Task: estimate the ML-r²SCAN with HSE06 band edges result for V(O) in holmium niobate (#166) (growth conditions giving the lowest defect formation energy) (remark: further charges may be stable).
Answer: formation energy in the +1 charge state with the Fermi level at the valence band maximum -2.03 eV

Task: estimate the ML-r²SCAN+rVV10 with HSE06 band edges result for Ga(Y) in AlMnYSe4 (#74) (growth conditions giving the lowest defect formation energy) (remark: further charges may be stable).
Answer: formation energy in the +1 charge state with the Fermi level at the valence band maximum 0.50 eV

Q: What does ML-r²SCAN with HSE06 band edges give for interstitial Cu in Rb3HTe (Pm-3m) (in the growth that favours it most) (remark: further charges may be stable)?
A: The formation energy in the +1 charge state with the Fermi level at the valence band maximum is -0.21 eV.

Q: What does ML-r²SCAN with HSE06 band edges give for Cd(Ba) in barium hexafluorogermanate (#166) (growth conditions giving the lowest defect formation energy) (remark: further charges may be stable)?
A: The formation energy in the +1 charge state with the Fermi level at the valence band maximum is -0.82 eV.

Q: What does ML-r²SCAN+rVV10 with HSE06 band edges give for V(Bi) in BiPSe4 (#2) (growth conditions giving the lowest defect formation energy) (remark: further charges may be stable)?
A: The formation energy in the +1 charge state with the Fermi level at the valence band maximum is 0.48 eV.

Task: estimate the ML-r²SCAN with HSE06 band edges result for H(i) in GaY3S6 (#36) (growth conditions giving the lowest defect formation energy) (remark: further charges may be stable).
Answer: formation energy in the +1 charge state with the Fermi level at the valence band maximum -0.09 eV

Q: What does ML-r²SCAN with HSE06 band edges give for H(i) in yttrium fluoride (#62) (growth conditions giving the lowest defect formation energy) (remark: further charges may be stable)?
A: The formation energy in the +1 charge state with the Fermi level at the valence band maximum is -3.29 eV.

Q: What does ML-r²SCAN with HSE06 band edges give for Pd(Ga) in GaGd3O6 (#148) (growth conditions giving the lowest defect formation energy) (remark: further charges may be stable)?
A: The formation energy in the +1 charge state with the Fermi level at the valence band maximum is -1.59 eV.

Task: estimate the ML-r²SCAN with HSE06 band edges result for Tb on O's site in PrBO3 (Pnma) (in the growth that favours it most) (remark: further charges may be stable).
Answer: formation energy in the +1 charge state with the Fermi level at the valence band maximum 1.22 eV

Task: estimate the ML-r²SCAN with HSE06 band edges result for Be(B) in CuAgB2S4 (#82) (growth conditions giving the lowest defect formation energy) (remark: further charges may be stable).
Answer: formation energy in the +1 charge state with the Fermi level at the valence band maximum 1.32 eV

Q: What does ML-r²SCAN+rVV10 with HSE06 band edges give for Mo on Te's site in MoTe2 (R3m) (in the growth that favours it most) (remark: further charges may be stable)?
A: The formation energy in the +1 charge state with the Fermi level at the valence band maximum is 3.40 eV.

Q: What does ML-r²SCAN with HSE06 band edges give for Y(i) in CaFe2O4-type strontium yttrium oxide (growth conditions giving the lowest defect formation energy) (remark: further charges may be stable)?
A: The formation energy in the +1 charge state with the Fermi level at the valence band maximum is 2.39 eV.

Task: estimate the ML-r²SCAN with HSE06 band edges result for Tb(Mg) in magnesium thioaluminate (#62) (growth conditions giving the lowest defect formation energy) (remark: further charges may be stable).
Answer: formation energy in the +1 charge state with the Fermi level at the valence band maximum -1.77 eV

Task: estimate the ML-r²SCAN+rVV10 with HSE06 band edges result for As(S) in RbS (#12) (growth conditions giving the lowest defect formation energy) (remark: further charges may be stable).
Answer: formation energy in the +1 charge state with the Fermi level at the valence band maximum 1.39 eV

Task: estimate the ML-r²SCAN with HSE06 band edges result for O(As) in S5As8 (#12) (growth conditions giving the lowest defect formation energy) (remark: further charges may be stable).
Answer: formation energy in the +1 charge state with the Fermi level at the valence band maximum 1.11 eV

Task: estimate the ML-r²SCAN with HSE06 band edges result for Rh(i) in BRhO3 (#62) (growth conditions giving the lowest defect formation energy) (remark: further charges may be stable).
Answer: formation energy in the +1 charge state with the Fermi level at the valence band maximum 4.28 eV